- a-HfO2-Ta2O5-SiO2 (molar ratio 64.6:24.2:11.2): ML-r2SCAN+rVV10 (remark: a learned potential made the glass) Young's modulus 115 GPa
- amorphous Sb23Nb77: ML-r2SCAN+rVV10 (remark: a learned potential made the glass) Young's modulus 117 GPa
- a-Se42Ge33Si25: ML-r2SCAN+rVV10 (remark: a learned potential made the glass) Young's modulus 39.6 GPa
- a-Ge0.85Nb0.15O0.79N0.86: ML-r2SCAN+rVV10 (remark: a learned potential made the glass) Young's modulus 102 GPa
- a-Si0.76Al0.24O0.73N0.76: ML-r2SCAN+rVV10 (remark: a learned potential made the glass) Young's modulus 174 GPa
- a-La2O3-SiO2 (molar ratio 50.4:49.6): ML-r2SCAN+rVV10 (remark: a learned potential made the glass) Young's modulus 78 GPa
- amorphous Co64Ni23Ta13 alloy: ML-r²SCAN (remark: a learned potential made the glass; the modulus is about 15% above a fully relaxed glass's) Young's modulus 161 GPa
- amorphous Hf74Al26 oxynitride with 47% N: ML-r2SCAN+rVV10 (remark: a learned potential made the glass) Young's modulus 168 GPa
- a-Zr0.5Al0.5O1.17N0.39: ML-r2SCAN+rVV10 (remark: a learned potential made the glass) Young's modulus 154 GPa
- a-Al2O3-P2O5-SiO2 (molar ratio 43.4:33.6:23): ML-r2SCAN+rVV10 (remark: a learned potential made the glass) Young's modulus 76 GPa
- amorphous Al59N26Ta8La7 oxide: ML-r2SCAN+rVV10 (remark: a learned potential made the glass) Young's modulus 118 GPa
- a-S50In38Ge12: ML-r2SCAN+rVV10 (remark: a learned potential made the glass) Young's modulus 41.3 GPa
- amorphous SiO2-doped GeO2 (23 mol% SiO2): ML-r2SCAN+rVV10 (remark: a learned potential made the glass) Young's modulus 47.7 GPa
- melt-quenched amorphous Si₂₈.₉Ca₁₃O₃₃.₂N₂₅: ML-r2SCAN+rVV10 (remark: a learned potential made the glass) Young's modulus 113 GPa
- amorphous Ta52Ni42Ti6 alloy: ML-r²SCAN (remark: a learned potential made the glass; the modulus is about 15% above a fully relaxed glass's) Young's modulus 139 GPa
- amorphous Ni84B9Si7 alloy: ML-r²SCAN (remark: a learned potential made the glass; the modulus is about 15% above a fully relaxed glass's) Young's modulus 126 GPa
- a-Si0.84Al0.16ON0.61: ML-r2SCAN+rVV10 (remark: a learned potential made the glass) Young's modulus 144 GPa
- a-Al2O3-Lu2O3-HfO2 (molar ratio 26.5:25:48.5): ML-r2SCAN+rVV10 (remark: a learned potential made the glass) Young's modulus 137 GPa
- a-SnO2-Al2O3-In2O3 (molar ratio 71.8:20.5:7.7): ML-r2SCAN+rVV10 (remark: a learned potential made the glass) Young's modulus 139 GPa
- a-MgO-Ga2O3-SnO2 (molar ratio 46.2:18.3:35.5): ML-r2SCAN+rVV10 (remark: a learned potential made the glass) Young's modulus 127 GPa
- amorphous Zr71Al23Ca6 oxide: ML-r2SCAN+rVV10 (remark: a learned potential made the glass) Young's modulus 137 GPa
- amorphous Ga82Hf11Sc7 oxide: ML-r2SCAN+rVV10 (remark: a learned potential made the glass) Young's modulus 121 GPa
- amorphous Zr52Cu48 alloy: ML-r²SCAN (remark: a learned potential made the glass; the modulus is about 15% above a fully relaxed glass's) Young's modulus 75 GPa
- a-Ti72Se23Hf5: ML-r2SCAN+rVV10 (remark: a learned potential made the glass) Young's modulus 103 GPa